Compound, Symmetry, System, Method, Remark, "Defect formation energy ΔH_D,q (q = 0, E_F = E_V) [eV]"
BeSiAs₂, I4̄2d, "Al_{Si}, optimal growth conditions for forming the defect", ML-r²SCAN with HSE06 band edges, further charges may be stable, 0.69
Hg2SeF2, P-3m1, "interstitial Se, in the growth that favours it most", ML-r²SCAN+rVV10 with HSE06 band edges, further charges may be stable, 1.97
CuInGeSe₄, I4̄, "Mg_{Cu}, optimal growth conditions for forming the defect", ML-r²SCAN+rVV10 with HSE06 band edges, further charges may be stable, 1.21
Ag2HfS2Se, C2/m, "N on Se's site, in the growth that favours it most", ML-r²SCAN with HSE06 band edges, further charges may be stable, 3.01
Sr₂Si₃O₈, P2₁, "N_{O}, optimal growth conditions for forming the defect", ML-r²SCAN with HSE06 band edges, further charges may be stable, 2.52
Ag₄SeS₃, P1̄, "S_{Ag}, optimal growth conditions for forming the defect", ML-r²SCAN+rVV10 with HSE06 band edges, further charges may be stable, 1.36
ZnSe, P6₃mc, "O_{Se}, optimal growth conditions for forming the defect", ML-r²SCAN with HSE06 band edges, further charges may be stable, 0.86
LiTaO₂, P6₃/mmc, "Cd_{O}, optimal growth conditions for forming the defect", ML-r²SCAN with HSE06 band edges, further charges may be stable, 5.09
CaC₂O₄, Pmna, "V_{C}, optimal growth conditions for forming the defect", ML-r²SCAN with HSE06 band edges, further charges may be stable, 3.15
Ge₃TeS₂, P3m1, "N_{Te}, optimal growth conditions for forming the defect", ML-r²SCAN+rVV10 with HSE06 band edges, further charges may be stable, 1.97
ZnIn₂O₄, Fd3̄m, "Eu_{Zn}, optimal growth conditions for forming the defect", ML-r²SCAN with HSE06 band edges, further charges may be stable, 1.05
Ca₂SiO₄, Pnma, "Sb_{Si}, optimal growth conditions for forming the defect", ML-r²SCAN with HSE06 band edges, further charges may be stable, 1.66